Properties predicted by machine learning for possibly hypothetical materials (not simulated directly)

[an ML model of a dielectric-dependent hybrid + spin-orbit coupling] β-AlGaO3/β-Al0.75In0.5Ga0.75O3 on β-Ga2O3(−201) (remark: this method failed a lab check): CBM of β-Al0.75In0.5Ga0.75O3 relative to β-AlGaO3 = -0.64 eV